Approximate values: calculated results with some random noise added.

The valence band offset (Si0.75Ge0.25 less Si) for the interface of Si0.75Ge0.25 on Si(110) (remark: the alloy is an ordered stand-in), according to approximate HSE06, is about 0.09 eV.
For Sr₃BiN(110)/LuNbO₄(010), the approximate r²SCAN+rVV10 with HSE06 band edges conduction offset (film less substrate) is 0.64 eV.
The approximate r²SCAN+rVV10 with HSE06 band edges result for the hole barrier from the lower sheet into the upper of MoS₂/WSi₂N₄ bilayer (remark: this method failed a lab check: barrier for holes) is 1.14 eV.
For a substitutional S impurity at the O site next to a substitutional C impurity at the Si site in α-quartz silica (P3₂21, No. 154) (remark: C_Si–S_O can rearrange into a lower defect), we find the approximate HSE06 binding energy (positive if they attract) (between neutral defects) to be about 0.4 eV.
Note that the approximate HSE06 segregation energy (from the interior of Si) for Na in an interfacial interstitial site of the Si₀.₅Ge₀.₅/Si(001) heterostructure (impurity sheet density 1.69×10¹⁴ cm⁻²) (remark: the alloy is an ordered stand-in) is -0.17 eV.
Approximate HSE06 with spin–orbit coupling hole barrier from the first layer into the second for In0.4375Al0.5625P/In0.125Al0.875As on AlAs(001): about -0.32 eV.
The electron barrier from the lower sheet into the upper that approximate r²SCAN+rVV10 with HSE06 band edges assigns to PtTeSe/MoSeS bilayer is about -0.5 eV.
Method: approximate HSE06; property: binding energy (positive if they attract) (Fermi level at the conduction band's bottom); structure: a substitutional Se impurity at the S site next to a substitutional Nb impurity at the Mo site in 2H-molybdenum disulfide; value: about -0.11 eV.
The approximate r²SCAN number for the migration barrier (along [1 -1 0]) of interstitial N (Nᵢ) diffusion in rutile tin dioxide (P4₂/mnm, No. 136, 1+ charge state, unpaired electrons: 2) (remark: If the spin changes on the way, to 0 unpaired electrons, the barrier in r2SCAN could be as low as 1.06 eV; If the spin changes on the way, to 0 unpaired electrons, the barrier in HSE06 could be as low as 1.03 eV) is about 1.71 eV.
The approximate PBE0 functional places the transition level above valence band (+1/0) for a substitutional Fe impurity at the Ga site next to a substitutional C impurity at the O site in monoclinic gallium oxide at about 2.8 eV.
For reference, the approximate r²SCAN+rVV10 with HSE06 band edges hole barrier from the lower sheet into the upper for MoSe₂/BiTeCl bilayer (remark: this method failed a lab check: barrier for holes) is -2.01 eV.
With exchange and correlation described by approximate r²SCAN+rVV10 with HSE06 band edges, the hole barrier for monolayer SnO on Fe(100) (remark: the sheet didn't stay whole; this method failed a lab check: a barrier's change between two contacts, against spectra) is 1.93 eV.
For the Ga vacancy next to a substitutional Si impurity at the Ga site in IGZO (P2/m, No. 10, chemically ordered alloy) (remark: the host may rearrange around Si_Ga–v_Ga(+1); Si_Ga–v_Ga can rearrange into a lower defect), we find the approximate r²SCAN transition level above valence band (+1/-2) to be about -0.05 eV.
For a system consisting of a substitutional Sc impurity (Al or Ga site) at the Al₀.₂₅Ga₀.₇₅N/GaN(0001) interface (impurity sheet density 2.85×10¹⁴ cm⁻²), the approximate r²SCAN segregation energy (from the interior of GaN) is about -0.04 eV.
For a system consisting of interstitial B (Bᵢ) diffusion in zinc-blende ZnTe (F4̄3m, No. 216, 1- charge state), the approximate HSE06 migration barrier (in all three dimensions) is about 0.4 eV.
If approximate r²SCAN is used for diffusion of Au-site Ge via Au vacancies in fcc gold (Fm3̄m, No. 225), the resulting vacancy formation energy is about 0.06 eV.
